Approximate values from a learned model:

ML-r²SCAN+rVV10 run on (01-14)-oriented CdAs3 surface (space group P-3m1, No. 164) finished: surface energy = 0.56 J/m2
ML-r2SCAN run on ZrPdAl (space group P63mc), (0001) surface finished: surface energy = 1.77 J/m2